Estimates, from a fitted model

Table. ML-estimated energy gap [eV].
Ga0.6Te0.15Sb1.4 = 0.53
Cs0.8Rb0.2CdCl3 = 4.96
Na3P0.25V0.75Se4 = 1.59
K3BiC2O7 = 3.63
La3Mg2Nb3O14 = 3.94
As0.1P0.9 = 0.39
CsSc2Cu3Se5 = 1.17
Sc0.1In0.9N = 1.49